Machine-learning estimates, not calculations

compound	space group	system	functional	result
alpha-SnO	-	magnesium-for-tin substitution adjacent to a nitrogen-for-oxygen substitution (Mg_Sn–N_O)	ML-estimated hybrid DFT (HSE06)	binding energy (positive if they attract) (Mg_Sn(0) + N_O(-1) → Mg_Sn–N_O(-1)) 0.11 eV
zinc-blende SiGe	F-43m	As on Ge's site next to O on Si's site, an ordered alloy	surrogate hybrid DFT (HSE06)	binding energy (positive if they attract) (As_Ge(+1) + O_Si(-1) → As_Ge–O_Si(0)) 1.26 eV
GaN	-	sodium-for-gallium substitution adjacent to a missing gallium atom (Na_Ga–v_Ga)	ML-estimated hybrid DFT (HSE06)	binding energy (positive if they attract) (Na_Ga(-1) + v_Ga(+1) → Na_Ga–v_Ga(0)) 2.34 eV
cubic Sc2O3	Ia-3	Lu on Sc's site next to interstitial N	ML-estimated hybrid DFT (HSE06)	binding energy (positive if they attract) (Lu_Sc(0) + N_i(0) → Lu_Sc–N_i(0)) 0.11 eV
MgO	Fm-3m	Br migration by the interstitial mechanism, rock-salt, charge +3	ML-DFT (r2SCAN)	migration barrier 1.44 eV
C	Fd-3m	interstitial Be next to interstitial F	surrogate hybrid DFT (HSE06)	binding energy (positive if they attract) (Be_i(+1) + F_i(-1) → Be_i–F_i(0)) 1.92 eV
4H-SiC	-	phosphorus-for-silicon substitution adjacent to nickel in an interstitial position (P_Si–Ni_i)	estimated hybrid DFT (HSE06)	binding energy (positive if they attract) (P_Si(+1) + Ni_i(-1) → P_Si–Ni_i(0)) 0.78 eV
Y3Al5O12	Ia-3d	vanadium migration by the interstitial mechanism, garnet, charge 0	surrogate DFT (r2SCAN)	migration barrier 0.84 eV